Machine-learning estimates, not calculations

* InGaZnO4 [P2/m], Hf on Zn's site next to Si on In's site, an ordered alloy: estimated HSE06 E$_{bind}$ (neutral defects, isolated defects minus complex) -0.23 eV
* monoclinic hafnium oxide [P2$_1$/c, no. 14], complex of an yttrium substitutional on hafnium and the oxygen self-interstitial: surrogate HSE06 (remark: shallow levels aren't counted) (1-/3-) thermodynamic transition level below the conduction band edge 3 eV
* alpha-quartz silica [P3$_2$21, no. 154], complex of a strontium substitutional on silicon and the oxygen self-interstitial: ML-predicted HSE06 E$_{bind}$ (Fermi level at the conduction band minimum, isolated defects minus complex) -1.62 eV
* 2H-molybdenum disulfide [P6$_3$/mmc, no. 194], complex of a beryllium substitutional on molybdenum and the cobalt interstitial: estimated HSE06 E$_{bind}$ (neutral defects, isolated defects minus complex) 2.03 eV
* alpha-Al2O3 [R-3c], Fe on Al's site next to interstitial Mn: ML-HSE06 E$_{bind}$ ($\mathrm{Fe_{Al}}$ (q = -1) + $\mathrm{Mn_{i}}$ (q = -1) ⇌ ($\mathrm{Fe_{Al}}$-$\mathrm{Mn_{i}}$) (q = -2), isolated defects minus complex) 1 eV
* cubic yttrium oxide, complex of a tin substitutional on yttrium and the hydrogen interstitial: ML-HSE06 (remark: shallow levels aren't counted) (0/2-) thermodynamic transition level above the valence band edge 4.38 eV
* 3C-SiC [F-43m], I on C's site next to a vacancy of C: estimated HSE06 E$_{bind}$ (Fermi level at the valence band maximum, isolated defects minus complex) -1.23 eV
* BAs [F-43m], Te migration by the interstitial mechanism, zinc-blende, charge +1: ML-predicted HSE06 migration barrier 2.02 eV
* zinc-blende GaP [F-43m], Al on Ga's site next to Ga on P's site: ML-estimated HSE06 E$_{bind}$ ($\mathrm{Al_{Ga}}$ (q = 0) + $\mathrm{Ga_{P}}$ (q = -1) ⇌ ($\mathrm{Al_{Ga}}$-$\mathrm{Ga_{P}}$) (q = -1), isolated defects minus complex) 0.06 eV
* rutile tin dioxide, interstitial indium diffusion, charge state +1: ML-r²SCAN migration barrier 0.78 eV
* diamond-cubic germanium, complex of a substitutional gallium atom and the beryllium interstitial: estimated HSE06 (remark: shallow levels aren't counted) (1+/1-) thermodynamic transition level above the valence band edge 0.7 eV
* zincblende zinc selenide, $\mathrm{V_{Se}}$-mediated $\mathrm{Te_{Se}}$ diffusion, charge state +2: surrogate r²SCAN migration barrier 1.81 eV
* ZrO2 [P42/nmc], Pd migration by the interstitial mechanism, tetragonal, charge +2: surrogate HSE06 migration barrier 2.02 eV
* bixbyite indium oxide, complex of a gallium substitutional on indium and a phosphorus substitutional on oxygen: ML-HSE06 E$_{bind}$ (neutral defects, isolated defects minus complex) 0.75 eV
* wurtzite aluminum nitride [P6$_3$mc, no. 186], nitrogen divacancy: surrogate HSE06 (remark: shallow levels aren't counted) (1+/0) thermodynamic transition level above the valence band edge 3.74 eV
* 2H-tungsten diselenide, complex of a beryllium substitutional on tungsten and a chlorine substitutional on selenium: ML-HSE06 E$_{bind}$ (Fermi level at the valence band maximum, isolated defects minus complex) 1.01 eV
* tetragonal SrTiO3 [I4/mcm], Fe on Sr's site next to interstitial Mn: surrogate HSE06 (remark: shallow levels aren't counted) (0/1-) thermodynamic transition level below the conduction band edge 0.39 eV
* diamond cubic Si [Fd-3m], Mn on Si's site next to interstitial Cu: ML-estimated HSE06 E$_{bind}$ (neutral defects, isolated defects minus complex) 1.03 eV
* diamond-cubic carbon, interstitial silver diffusion, charge state -1: surrogate HSE06 migration barrier 5.39 eV
* rocksalt magnesium oxide, complex of the cobalt interstitial and the fluorine interstitial: surrogate HSE06 E$_{bind}$ ($\mathrm{Co_{i}}$ (q = +2) + $\mathrm{F_{i}}$ (q = 0) ⇌ ($\mathrm{Co_{i}}$-$\mathrm{F_{i}}$) (q = +2), isolated defects minus complex) 1.37 eV
* zincblende gallium arsenide, complex of a niobium substitutional on gallium and the nickel interstitial: ML-estimated HSE06 E$_{bind}$ ($\mathrm{Nb_{Ga}}$ (q = 0) + $\mathrm{Ni_{i}}$ (q = 0) ⇌ ($\mathrm{Nb_{Ga}}$-$\mathrm{Ni_{i}}$) (q = 0), isolated defects minus complex) 0.29 eV
* NiSi [Pnma], Mo migration by the vacancy mechanism, orthorhombic, on Si's site, paired with a vacancy of Si: ML-estimated r²SCAN migration barrier 1.75 eV
* zircon-type ZrSiO$_4$, complex of a gallium substitutional on zirconium and an indium substitutional on zirconium: ML-predicted HSE06 (remark: shallow levels aren't counted) (1-/2-) thermodynamic transition level above the valence band edge 1.09 eV
* zinc-blende SiGe [F-43m], C on Ge's site next to F on Si's site, an ordered alloy: ML-HSE06 (remark: shallow levels aren't counted) (2+/1+) thermodynamic transition level below the conduction band edge 0.91 eV